Approximate values from a learned model for real and hypothetical materials (not simulated directly).

According to ML-DFT-r2SCAN, Sr3(SO3)2Br2 (P3) has an effective mass of electrons of 1.8 mₑ.
At the ML-DFT-HSE06 level, orthorhombic Ni2GaSn (Pmn21) shows a predicted bandgap energy of 0.0 eV.
According to ML-r2SCAN with HSE06 band edges, a Na_{Ca} center in trigonal BaCa2MgSi2O8 (P-3) (remark: further charges may be stable) has an acceptor level (0/-1) above Ev of 1.5 eV.
According to ML-DFT-r2SCAN, Tl2Sn2O7 (P21/c) has a shear modulus of 57 GPa.
According to ML-DFT-r2SCAN, tetragonal YGe2TaO8 (I-4m2) has an enthalpy of formation of -2.6 eV atom⁻¹.
According to ML-r2SCAN+rVV10, cubic Mg4Ta6O19(211) surface (I23) (from the bulk band edges) has an ionization potential (IP) of 8.0 eV.
At the ML-DFT-HSE06 level, a Pb_{i} center in rhombohedral ordered Ca2Sn0.5Ge0.5Pb2F10 (R3m) (remark: further charges may be stable) shows a donor level (+1/0) above Ev of 3.4 eV.
At the ML-r2SCAN+rVV10 level, the MoSi2(110)–single-layer arsenene interface shows a rigid work of separation of 1.4 J/m^2.